Read every value below as a machine-learned estimate of what the stated method would give, not as a calculation or measurement. Some random noise has been added.

Note that the ML-HSE06 defect-pair binding energy (all species neutral, positive for attraction) for a single Cu interstitial in the first coordination shell of one Ru atom in place of a host Si atom in SiGe, ordered as zinc blende (the real alloy is random) is 1.4 eV.
Within ML-HSE06, the pair binding energy (neutral charge states, negative if unbound) for Ru at an interstitial site and Pd at an interstitial site on neighbouring sites in SiGe, ordered as zinc blende (the real alloy is random) comes to 0.7 eV.
Question: For a vacancy with one Sb and three Be on neighbouring lattice sites in silicon, what is the total neutral-cluster binding energy in ML-HSE06? Answer: 6.44 eV.
In the case of B substituting for Si with La on the Si sublattice as its nearest neighbour in SiGe, ordered as zinc blende (the real alloy is random) (remark: all defects neutral), the defect-pair binding energy from ML-HSE06 is about 0.6 eV.
Here the incremental interstitial binding energy for an extra F atom between lattice sites added to the Se2V cluster in Ge (Fd-3m) (remark: all defects neutral) is given by ML-HSE06 as 1.73 eV.
In this work, the binding energy (separated minus paired, all defects neutral) for the C-on-Si substitution and Ba on a host lattice site side by side in Si at the ML-HSE06 level is about 1.3 eV.
Property: binding energy (separated minus paired, all defects neutral); system: SiGe (F-43m) containing the H interstitial and a single Pt atom replacing Si as nearest neighbours; ML-HSE06 value: about 2.0 eV.
Within ML-HSE06, the binding energy (energy released when two neutral defects form a neutral pair) for a single O atom replacing Ge paired with one Pd atom in an interstitial position at nearest-neighbour distance in SiGe, ordered as zinc blende (the real alloy is random) comes to 2.06 eV.
The entry for the nearest-neighbour pair of the Ni_Si substitutional defect and Li at a site normally held by Si in Si records the ML-HSE06 pair stabilization energy (energy saved by combining two neutral defects into a neutral complex) as 1.4 eV.
ML-HSE06 defect-pair binding energy (all species neutral, positive for attraction) for Ca on the Si sublattice directly beside the O interstitial in silicon: 1.5 eV.
For Cu substituting for Ge with one B atom in place of a host Ge atom as its nearest neighbour in SiGe, the ML-HSE06 neutral binding energy (referenced to the two isolated neutral defects, positive if pairing is favoured) is about 0.6 eV.
ML-HSE06 predicts the pair dissociation energy (energy needed to split the neutral pair into isolated neutral defects) for interstitial Zn adjacent to substitutional Re in silicon to be about 3.16 eV.
The value we adopt for the ML-HSE06 binding energy (cost of moving the two defects far apart, all species neutral) of a complex of Ti occupying one Si site and interstitial Au at nearest-neighbour separation in silicon is 2.7 eV.
For the defect in germanium made by adding one Ti atom in an interstitial position to a monovacancy with four N substituted in its first shell, the interstitial detachment energy (cost of moving the added interstitial far from the cluster, all species neutral) at the ML-HSE06 level of theory is 2.84 eV.
